Mn2O3H2 (No. 164) | ML-r²SCAN | electronic contribution to the dielectric constant from r2SCAN 3.90
Be2RbKP2O8 (No. 33) | ML-r²SCAN | high-frequency relative permittivity 2.42
LiZnGa3Ge3As8 (P-1) | ML-r²SCAN | electronic contribution to the dielectric constant from r2SCAN 12.8
ordered Sn0.75Ge0.25Te (No. 8) | ML-r2SCAN and r2SCAN+rVV10 | high-frequency relative permittivity 31.2
Mn3Zn3Co9Te3O32 (P-1) | ML-HSE06 | high-frequency relative permittivity 5.38
BeCa2Si2O7 (No. 113) | ML-r²SCAN | electronic contribution to the dielectric constant from r2SCAN 2.85
Mo3NbSc17O36 (No. 1) | ML-r²SCAN | high-frequency relative permittivity 5.25
LaBO3 (P2/m) | ML-r²SCAN | high-frequency relative permittivity 3.54
yttrium oxysulphate (Y2O2(SO4)) (No. 15) | ML-r²SCAN | high-frequency relative permittivity 3.47
VKOBr4 (No. 5) | ML-HSE06 | high-frequency relative permittivity 4.16
W2MgCaSr2Ba2O12 (No. 129) | ML-r²SCAN | high-frequency relative permittivity 4.19
In2Mg3O6 (No. 26) | ML-r²SCAN | electronic contribution to the dielectric constant from r2SCAN 3.69
TlFeSe2 (C2/m) | ML-r2SCAN+rVV10 and HSE06 | high-frequency relative permittivity 8.3
Ra2LuSbO6 (Fm-3m) | ML-r²SCAN | electronic contribution to the dielectric constant from r2SCAN 4.09
AlInGe2Se2 (No. 160) | ML-HSE06 | high-frequency relative permittivity 8.6
InGeSiP (No. 26) | ML-r²SCAN | high-frequency relative permittivity 11.9
Fe3TiSrSe2O11 (No. 15) | ML-HSE06 | high-frequency relative permittivity 3.78
Ca3Mg15As4P8 (P-3m1) | ML-HSEsol | high-frequency relative permittivity 7.69
Pb2BO3I (No. 150) | ML-HSE06 | high-frequency relative permittivity 4.16
YMg2ZnP3 (P63/mmc) | ML-HSE06 | high-frequency relative permittivity 8.4
Si6AsH3 (No. 36) | ML-HSEsol | high-frequency relative permittivity 7.87
La2GeCl2 (P-3m1) | ML-HSE06 | high-frequency relative permittivity 9.6
Be2Al3BSe8 (Pmmm) | ML-HSE06, on the structure from r2SCAN | electronic contribution to the relative permittivity at the HSE06 level 6.48
Ga3Al3Rb2Si3O16 (No. 4) | ML-HSE06 | high-frequency relative permittivity 2.40
SnPd2S12 (No. 1) | ML-HSE06 | high-frequency relative permittivity 6.74
GaInCu2S4 (No. 121) | ML-HSE06 | high-frequency relative permittivity 6.57
SnNaGeCl5 (No. 15) | ML-r2SCAN and r2SCAN+rVV10 | high-frequency relative permittivity 3.58
Sc2SrBa2As4 (No. 12) | ML-HSE06 | high-frequency relative permittivity 8.1
Ag2GeP2S8 (No. 147) | ML-r²SCAN | high-frequency relative permittivity 5.96
ZrAg6NF9 (Aem2) | ML-r²SCAN | electronic contribution to the dielectric constant from r2SCAN 3.70
NpPbRb2S4 (No. 10) | ML-HSE06 | high-frequency relative permittivity 5.41
ZnSiO3 (R3c) | ML-r²SCAN | high-frequency relative permittivity 3.73